Estimated by a model fitted to DFT

Within ML-HSE06, an extra, interstitial H atom paired with a Li interstitial in monoclinic HfO2 is found to have a binding energy of the complex formed via H_i(-1) + Li_i(-1) → H_i–Li_i(-2) of 0.06 eV.
Within surrogate HSE06, a nearest-neighbor pair of an extra, interstitial Cr atom and an O_Si substitution in Si-I is found to have a complex binding energy, O_Si(-1) + Cr_i(+1) → O_Si–Cr_i(0) of 2.12 eV.
Within ML-estimated HSE06, the Cd_Zr-Sr_Zr complex in monoclinic ZrO2 [P21/c] is found to have a binding energy (attraction positive) for Cd_Zr(0) + Sr_Zr(0) → Cd_Zr–Sr_Zr(0) of 1.04 eV.
Within estimated HSE06, an In_C substitution paired with a magnesium atom occupying a silicon site in 4H-SiC [P63mc] is found to have an equilibrium binding energy at the valence band's top of 2.29 eV.